Machine-learning estimates, not calculations

InGaZnO4 (P2/m), complex of Ge substituting for In and Li substituting for In, an ordered alloy by ML-estimated HSE06 -> binding energy at E_F = the valence band's top 0.08 eV
Rh (Fm-3m), P hopping via vacancies, fcc, on Rh's site, paired with a vacancy of Rh by ML-predicted r2SCAN -> migration barrier 1.2 eV
ZnTe (F-43m), Hf on the Zn site paired with a Zn vacancy in charge state -2, zinc-blende by ML-r2SCAN -> migration barrier 1.59 eV
In0.5Ga0.5As, with In and Ga in alternate (001) planes (the real alloy is mostly random), K on In's site next to Nb on In's site by ML-HSE06 -> E_B (neutral) 1.33 eV
β-Si3N4, zirconium replacing a silicon atom paired with a hydrogen atom at an interstitial site by estimated HSE06 (remark: shallow levels aren't counted) -> E_C − ε(-2/-3) 0.24 eV
wurtzite GaN, Hf on Ga's site next to Te on N's site by ML-estimated HSE06 -> binding energy evaluated at the conduction band's bottom -0.57 eV
monoclinic HfO2, Si on O's site next to interstitial K by estimated HSE06 -> binding energy (positive if they attract) (Si_O(+2) + K_i(+1) → Si_O–K_i(+3)) 0.04 eV
2H-WS2 (P63/mmc), arsenic in place of one sulfur atom next to tantalum replacing a tungsten atom by ML-estimated HSE06 -> fixed-charge binding energy (q = -2) -0.79 eV
beta-Ga2O3, Hf on Ga's site next to Mo on Ga's site by ML-predicted HSE06 -> binding energy of the pair in charge state +1 0.07 eV
C (Fd-3m), As on C's site next to interstitial Li by ML-HSE06 -> binding energy (positive if they attract) (As_C(+1) + Li_i(0) → As_C–Li_i(+1)) 1.02 eV
In2O3 (Ia-3), interstitially diffusing As in the +1 charge state, bixbyite by ML-estimated r2SCAN -> migration barrier 1.44 eV
rutile SnO2, first-neighbour pair formed by Mg at a site normally held by Sn and a vacancy on the O sublattice by surrogate HSE06 (remark: shallow levels aren't counted) -> ε(+1/0) referenced to the valence band edge 0.57 eV